{"compound": "amorphous Te0.42Ge0.26As0.26Se0.06", "method": "ML-r2SCAN+D3", "remark": "a learned potential made the glass", "formation energy [eV/atom]": 0.07}
{"compound": "amorphous Se0.4As0.33Al0.21Ga0.06", "method": "ML-r2SCAN+D3", "remark": "a learned potential made the glass", "formation energy [eV/atom]": -0.50}
{"compound": "amorphous Sb30Ge11Te59", "method": "ML-r2SCAN+D3", "remark": "a learned potential made the glass", "formation energy [eV/atom]": 0.01}
{"compound": "amorphous S0.46Ge0.26As0.2Si0.08", "method": "ML-r2SCAN+D3", "remark": "a learned potential made the glass", "formation energy [eV/atom]": -0.22}
{"compound": "amorphous Mg42Si34Ti24 oxynitride with 8% N", "method": "ML-r2SCAN", "remark": "a learned potential made the glass", "formation energy [eV/atom]": -2.82}
{"compound": "amorphous Se0.48Te0.19Ge0.18Ga0.15", "method": "ML-r2SCAN+D3", "remark": "a learned potential made the glass", "formation energy [eV/atom]": -0.25}
{"compound": "amorphous silicon aluminum oxynitride (Al/(Si+Al) = 0.38, N/(N+O) = 0.21)", "method": "ML-r2SCAN", "remark": "a learned potential made the glass", "formation energy [eV/atom]": -2.52}
{"compound": "amorphous silicon scandium titanium oxynitride (Sc/(Si+Sc+Ti) = 0.19, Ti/(Si+Sc+Ti) = 0.11, N/(N+O) = 0.19)", "method": "ML-r2SCAN", "remark": "a learned potential made the glass", "formation energy [eV/atom]": -2.67}
{"compound": "amorphous silicon magnesium oxynitride (Mg/(Si+Mg) = 0.09, N/(N+O) = 0.27)", "method": "ML-r2SCAN", "remark": "a learned potential made the glass", "formation energy [eV/atom]": -2.32}
{"compound": "amorphous tantalum silicon magnesium oxynitride (Si/(Ta+Si+Mg) = 0.29, Mg/(Ta+Si+Mg) = 0.12, N/(N+O) = 0.33)", "method": "ML-r2SCAN", "remark": "a learned potential made the glass", "formation energy [eV/atom]": -2.22}
{"compound": "amorphous tantalum oxynitride (N/(N+O) = 0.23)", "method": "ML-r2SCAN", "remark": "a learned potential made the glass", "formation energy [eV/atom]": -2.29}
{"compound": "amorphous silicon titanium oxynitride (Ti/(Si+Ti) = 0.23, N/(N+O) = 0.19)", "method": "ML-r2SCAN", "remark": "a learned potential made the glass", "formation energy [eV/atom]": -2.52}
{"compound": "amorphous silicon scandium oxynitride (Sc/(Si+Sc) = 0.07, N/(N+O) = 0.05)", "method": "ML-r2SCAN", "remark": "a learned potential made the glass", "formation energy [eV/atom]": -2.84}
{"compound": "amorphous Al0.78Si0.22O1.61", "method": "ML-r2SCAN", "remark": "a learned potential made the glass", "formation energy [eV/atom]": -3.07}
{"compound": "amorphous Si0.8Al0.2O1.9", "method": "ML-r2SCAN", "remark": "a learned potential made the glass", "formation energy [eV/atom]": -2.93}
{"compound": "amorphous Se0.72Si0.11As0.1Sb0.07", "method": "ML-r2SCAN+D3", "remark": "a learned potential made the glass", "formation energy [eV/atom]": -0.15}